Crystal & Space group & Functional & Predicted band-gap energy [eV] \\
\hline
La2AsTe & R-3m & ML-r2SCAN+rVV10 & 0.0 \\